compound; space group; method; daylight through a 10 nm film [%]
La6SiAg9B2; Pmm2, #25; ML-r²SCAN; 34.0
BaAg2Bi2; I4/mmm, #139; ML-r2SCAN+rVV10; 31.9
Al2Ag7SnPt; P4/mmm; ML-r²SCAN; 29.3
PtIrNiGa; F-43m, #216; ML-r²SCAN; 18.6
BaZnAl2Si; Imm2, #44; ML-r²SCAN; 17.3
SrPtIn2Ga2; Pmma, #51; ML-r²SCAN; 14.8
TiPd2; Cmcm; ML-r²SCAN; 18.4
Ga3Sn5B2Pd15Pt10; P4/mmm; ML-r²SCAN; 16.3
BaCa2Ge2; P2_1/m, #11; ML-r²SCAN; 26.9
Ru3Ga; P-6m2, #187; ML-r²SCAN; 9.8
Ca5Ga4; C2/m; ML-r²SCAN; 34.0
Ba2LaGe2; Immm; ML-r²SCAN; 29.1
InAgIr4Pd8Ru4; I4/mmm, #139; ML-r²SCAN; 13.9
Mo2Te3; Ibam, #72; ML-r2SCAN+rVV10; 29.8
ScNb2Ti2; P4/mbm, #127; ML-r²SCAN; 18.5
Mg2Pt3Zn; P4/mmm, #123; ML-r²SCAN; 28.0